Estimates for ideal, clean interfaces

* cubic MgAu(100)/tetragonal CoPt(100) junction: surrogate r2SCAN+rVV10 work of separation W_sep 3.6 J m⁻²
* tetragonal Sn(101)/zinc-blende ZnTe(110) junction: surrogate r2SCAN+rVV10 (remark: this method failed a lab check: work of separation) work of separation W_sep 0.4 J m⁻²
* monoclinic TaSb₂(001)/tetragonal CdZnTe₂(112) [zincblende (110)] junction: surrogate r2SCAN+rVV10 (remark: this method failed a lab check: work of separation) work of separation W_sep 1.3 J m⁻²
* hexagonal Ho(10-11)/orthorhombic TiSi(001) junction: surrogate r2SCAN+rVV10 work of separation W_sep 2.9 J m⁻²
* cubic SrF₂(111)/trigonal SrMg₂N₂(10-11) junction: surrogate r2SCAN+rVV10 work of separation W_sep 0.4 J m⁻²
* tetragonal Zr₃GeO₈(001)/rhombohedral BaSiF₆(10-10) junction: surrogate r2SCAN+rVV10 work of separation W_sep 0.5 J m⁻²
* C2/m NbSb2(20-1) on R3m InSe(0001): surrogate r2SCAN+rVV10 (remark: this method failed a lab check: work of separation) work of separation W_sep 0.3 J m⁻²
* cubic PtAl(110)/C15 MgCu₂(100) junction: surrogate r2SCAN+rVV10 work of separation W_sep 2.9 J m⁻²
* CrB-type NiB(010)/monoclinic XeF₃(11-1) junction: surrogate r2SCAN+rVV10 (remark: this method failed a lab check: work of separation) work of separation W_sep 2.8 J m⁻²
* R-3m PtCoO2(0001) on R-3m RbDyS2(10-14): surrogate r2SCAN+rVV10 (remark: this method failed a lab check: work of separation) work of separation W_sep 2.4 J m⁻²
* CsCl-type SmRh(110)/c-BN(110) junction: surrogate r2SCAN+rVV10 (remark: this method failed a lab check: work of separation) work of separation W_sep 1.9 J m⁻²
* rock-salt PaN(100)/fcc Cu(100) junction: surrogate r2SCAN+rVV10 work of separation W_sep 2.3 J m⁻²
* fcc Cu(100)/cubic TmAu(110) junction: surrogate r2SCAN+rVV10 work of separation W_sep 2.8 J m⁻²
* hexagonal Zr₅Al₃C(10-10)/cubic LaRh₂(100) junction: surrogate r2SCAN+rVV10 work of separation W_sep 3.7 J m⁻²
* cubic HfC(100)/cubic TaC(100) junction: surrogate r2SCAN+rVV10 work of separation W_sep 4.3 J m⁻²
* tetragonal BaS₃(100)/orthorhombic BaZnOS(110) junction: surrogate r2SCAN+rVV10 work of separation W_sep 1 J m⁻²
* cubic NaF(100)/cubic antiperovskite Ca₃PN(100) junction: surrogate r2SCAN+rVV10 work of separation W_sep 0.5 J m⁻²
* B2 HoRh(110)/perovskite LaLuO₃(100) junction: surrogate r2SCAN+rVV10 (remark: this method failed a lab check: work of separation) work of separation W_sep 1.9 J m⁻²
* Fm-3m Pt(111) on P63/mmc MoTe2(0001): surrogate r2SCAN+rVV10 (remark: this method failed a lab check: work of separation) work of separation W_sep 1.3 J m⁻²
* hexagonal LiO(0001)/hexagonal Sc₂O₂S(0001) junction: surrogate r2SCAN+rVV10 work of separation W_sep 0.8 J m⁻²
* P4/mmm K2PdCl4(001) on I-42d SiO2(110): surrogate r2SCAN+rVV10 work of separation W_sep 0.6 J m⁻²
* CoAl(110)/OsO₂(101) (rutile type): surrogate r2SCAN+rVV10 (remark: this method has passed no lab check, and failed one on pairs that react) work of separation W_sep 2.9 J m⁻²
* C40 NbGe₂(0001)/cubic Mg₂Sn(111) junction: surrogate r2SCAN+rVV10 (remark: this method failed a lab check: work of separation) work of separation W_sep 1.7 J m⁻²
* P-6m2 MoP(10-10) on Pm-3m ZrRu(110): surrogate r2SCAN+rVV10 work of separation W_sep 4.2 J m⁻²
* Rh(001)/CoO-terminated PtCoO₂(01−11) (delafossite type): surrogate r2SCAN+rVV10 (remark: this method has passed no lab check, and failed one on pairs that react) work of separation W_sep 3 J m⁻²
* Fd-3m ScNi2(110) on Cmcm SrSn(111): surrogate r2SCAN+rVV10 work of separation W_sep 2.2 J m⁻²
* Na(110)/LaInO₃(010) (orthorhombic perovskite type): surrogate r2SCAN+rVV10 (remark: this method failed a lab check: a work of adhesion's change between two substrates) work of separation W_sep 2.5 J m⁻²
* P21/c Pd7Se2(001) on Cmcm ScSi(111): surrogate r2SCAN+rVV10 work of separation W_sep 2.8 J m⁻²
* P42/mbc SeO2(100) on P41212 SiO2(101): surrogate r2SCAN+rVV10 work of separation W_sep 2.1 J m⁻²
* ε-Cu₁₅Si₄(100)/cubic InSb(100) junction: surrogate r2SCAN+rVV10 (remark: this method failed a lab check: work of separation) work of separation W_sep 1.5 J m⁻²
* hexagonal TiSe(10-10)/cubic Na₂S(111) junction: surrogate r2SCAN+rVV10 (remark: this method failed a lab check: work of separation) work of separation W_sep 0.2 J m⁻²
* Sn(100)/TiAl-terminated Ti₃AlC(001) (antiperovskite type): surrogate r2SCAN+rVV10 (remark: this method has passed no lab check, and failed one on pairs that react) work of separation W_sep 2.1 J m⁻²